# Predictions of a model fitted to DFT for known or invented materials (not first-principles results)

Calculations on a-Si₀.₉₅Zr₀.₀₅OxNy (N/(N+O) = 0.84) with ML-r2SCAN with HSE06's shift (remark: a learned potential made the glass; this method failed a lab check) yield a predicted optical band gap Eg from the Tauc plot of 3.8 eV. Calculations on amorphous Si52Ta20Fe17P11 oxide with ML-r2SCAN with HSE06's shift (remark: a learned potential made the glass; this method failed a lab check) yield a predicted optical band gap Eg from the Tauc plot of 4.9 eV. With ML-r2SCAN with HSE06's shift, we obtain for a-La₂O₃-SiO₂-ZrO₂ (45.3 mol% SiO₂ and 8.8 mol% ZrO₂, balance La₂O₃) (remark: a learned potential made the glass; this method failed a lab check) a predicted optical band gap Eg from the Tauc plot of 5.6 eV. Calculations on a-Se₂₇Si₄₆Te₂₇ with ML-r2SCAN with HSE06's shift (remark: a learned potential made the glass; this method failed a lab check) yield a predicted optical band gap Eg from the Tauc plot of 1.6 eV. With ML-r2SCAN with HSE06's shift, we obtain for amorphous As31Te43Se26 (remark: a learned potential made the glass; this method failed a lab check) a predicted optical band gap Eg from the Tauc plot of 0.9 eV. Calculations on a-Si₀.₈₅Mg₀.₁₅OxNy (N/(N+O) = 0.07) with ML-r2SCAN with HSE06's shift (remark: a learned potential made the glass; this method failed a lab check) yield a predicted optical band gap Eg from the Tauc plot of 6.4 eV. With ML-r2SCAN with HSE06's shift, we obtain for amorphous Zr43As20La9Se28 (remark: a learned potential made the glass; this method failed a lab check) a predicted optical band gap Eg from the Tauc plot of 2.5 eV. Calculations on a-As₂₇Ge₄Se₆₉ with ML-r2SCAN with HSE06's shift (remark: a learned potential made the glass; this method failed a lab check) yield a predicted optical band gap Eg from the Tauc plot of 1.6 eV. With ML-r2SCAN with HSE06's shift, we obtain for a-Al₀.₅Hf₀.₂₂Ba₀.₁₄Si₀.₁₄OxNy (N/(N+O) = 0.41) (remark: a learned potential made the glass; this method failed a lab check) a predicted optical band gap Eg from the Tauc plot of 4.0 eV. With ML-r2SCAN with HSE06's shift, we obtain for a-Al₁₉Ge₅₉Se₂₂ (remark: a learned potential made the glass; this method failed a lab check) a predicted optical band gap Eg from the Tauc plot of 1.0 eV. With ML-r2SCAN with HSE06's shift, we obtain for a-Al₀.₅₄Ca₀.₄₆OxNy (N/(N+O) = 0.18) (remark: a learned potential made the glass; this method failed a lab check) a predicted optical band gap Eg from the Tauc plot of 4.3 eV. Calculations on amorphous Zn79Sb21 oxide with ML-r2SCAN with HSE06's shift (remark: a learned potential made the glass; this method failed a lab check) yield a predicted optical band gap Eg from the Tauc plot of 2.4 eV. With ML-r2SCAN with HSE06's shift, we obtain for a-As₂₂Se₁₁Te₆₇ (remark: a learned potential made the glass; this method failed a lab check) a predicted optical band gap Eg from the Tauc plot of 0.6 eV. Calculations on amorphous Si44La43Mg13 oxide with ML-r2SCAN with HSE06's shift (remark: a learned potential made the glass; this method failed a lab check) yield a predicted optical band gap Eg from the Tauc plot of 6.2 eV. Calculations on amorphous Si48La34Mg10K8 oxide with ML-r2SCAN with HSE06's shift (remark: a learned potential made the glass; this method failed a lab check) yield a predicted optical band gap Eg from the Tauc plot of 6.3 eV. Calculations on amorphous Y51Al25Zr24 oxide with ML-r2SCAN with HSE06's shift (remark: a learned potential made the glass; this method failed a lab check) yield a predicted optical band gap Eg from the Tauc plot of 5.4 eV.